Surrogate-model predictions

Crystal	Method	Remark	Work of separation [J/m²]
monoclinic BiO₂(100)/orthorhombic BeAl₂O₄(101)	surrogate r²SCAN+rVV10	-	1.14
orthorhombic BaAg₂(011)/cubic LiZnP(110)	surrogate r²SCAN+rVV10	this method failed a lab check: work of separation	0.97